Estimated by a model fitted to DFT

According to estimated HSE06, Si at a site normally held by C next to interstitial Cl in diamond (remark: shallow levels aren't counted) has a ε(0/-1) referenced to the valence band edge of 4.19 eV.

According to ML-predicted HSE06, the Mg_Ga-Ni_i complex in wurtzite GaN (remark: shallow levels aren't counted) has a location of ε(+1/0) above the valence band edge of 1.44 eV.

According to surrogate HSE06, a Li_i interstitial beside interstitial Cr in β-Ga2O3 (C2/m) (remark: shallow levels aren't counted) has a transition level above valence band (+3/+2) of 2.45 eV.

At the estimated HSE06 level, the first-neighbour pair formed by substitutional Ge on the Zr site and substitutional Y on the Zr site in Hf0.5Zr0.5O2 in hafnia's polar orthorhombic form, with Hf and Zr in alternate (001) planes (remark: shallow levels aren't counted) shows a 0/-1 charge-state transition energy above the VBM of 0.88 eV.

At the ML-estimated HSE06 level, C on O's site next to interstitial Li in HfO2 (Pca21) (remark: shallow levels aren't counted) shows a transition level above valence band (+1/-1) of 2.91 eV.

At the ML-estimated HSE06 level, Li on In's site next to Mg on In's site in bixbyite In2O3 (remark: shallow levels aren't counted) shows a ε(-1/-2) − E_V of 1.7 eV.

At the ML-predicted HSE06 level, the Nb_Al-Zr_Al pair in 2H-AlN (remark: shallow levels aren't counted) shows a thermodynamic charge transition level (+3/+2) from the valence band of 2.31 eV.

According to estimated HSE06, Y substituting for B immediately neighbouring the Sn-on-B substitution in cubic BN (remark: shallow levels aren't counted) has a transition level above valence band (+2/+1) of 0.24 eV.

According to ML-HSE06, substitutional zirconium on the silicon sublattice beside a manganese atom occupying a hafnium site in hafnon, HfSiO4 (remark: shallow levels aren't counted) has a transition level above valence band (+1/0) of 1.21 eV.

At the surrogate HSE06 level, P occupying one Ti site and the In_Sr substitutional defect side by side in antiferrodistortive SrTiO3 (remark: shallow levels aren't counted) shows a +2/0 level, VBM-referenced of 3.27 eV.

At the surrogate HSE06 level, a single Al vacancy and a single Ga atom replacing Al on neighbouring sites in zinc-blende AlAs (remark: shallow levels aren't counted) shows a ε(0/-1) − E_V of 0.71 eV.

According to estimated HSE06, one Sn atom in place of a host Si atom directly beside an interstitial Fe atom in diamond cubic Si (Fd-3m) (remark: shallow levels aren't counted) has a transition level above valence band (+1/0) of 0.79 eV.

At the ML-predicted HSE06 level, a hafnium atom occupying a zinc site next to silicon at a tellurium site in zinc-blende ZnTe (remark: shallow levels aren't counted) shows a thermodynamic charge transition level (+2/0) from the valence band of 0.05 eV.

According to estimated HSE06, substitutional P on the O site adjacent to the Na interstitial in bixbyite Sc2O3 (remark: shallow levels aren't counted) has a +6/+4 level, VBM-referenced of 1.89 eV.

According to estimated HSE06, indium replacing a copper atom paired with a tin atom occupying a copper site in cuprite Cu2O (remark: shallow levels aren't counted) has a ε(0/-1) referenced to the valence band edge of 1.9 eV.

At the ML-HSE06 level, Cd in place of one Si atom beside substitutional Ca on the Ge sublattice in SiGe, ordered as zinc blende (the real alloy is random) (remark: shallow levels aren't counted) shows a 0/-1 level relative to the VBM of 0.4 eV.

At the surrogate HSE06 level, the nearest-neighbour configuration of a vacancy left by a missing C atom and P on the Si sublattice in 4H-SiC (P63mc) (remark: shallow levels aren't counted) shows a location of ε(0/-1) above the valence band edge of 2.29 eV.

At the ML-estimated HSE06 level, Ba on Zr's site next to In on Zr's site in monoclinic ZrO2 (P21/c) (remark: shallow levels aren't counted) shows a 0/-1 ionization level above the VBM of 0.83 eV.

According to estimated HSE06, P occupying one Ga site as a nearest neighbour of an empty As lattice site in zinc-blende GaAs (remark: shallow levels aren't counted) has a location of ε(+1/0) above the valence band edge of 0.88 eV.

At the surrogate HSE06 level, a vacancy of O next to interstitial Cu in α-quartz SiO2 (P3221) (remark: shallow levels aren't counted) shows a 0/-1 ionization level above the VBM of 6.13 eV.

According to ML-estimated HSE06, a nearest-neighbor pair of Sn at a Zn site and substitutional Re on the Zn sublattice in InGaZnO4 (P2/m) (an ordered alloy) (remark: shallow levels aren't counted) has a E(+4/+3) − E_VBM of 2 eV.

According to ML-HSE06, iron on the aluminum site next to a vacancy on the oxygen site in α-Al2O3 (remark: shallow levels aren't counted) has an energy of the +3/+2 transition above the valence band top of 0.15 eV.

According to surrogate HSE06, the nearest-neighbour pair of La substituting for Si and the C_Si substitutional defect in zircon (ZrSiO4) (remark: shallow levels aren't counted) has a -1/-2 ionization level above the VBM of 6.25 eV.

According to ML-predicted HSE06, a nearest-neighbor pair of a K atom at an interstitial site and a Si atom occupying an Y site in bixbyite Y2O3 (remark: shallow levels aren't counted) has a +3/+2 charge-state transition energy above the VBM of 0.48 eV.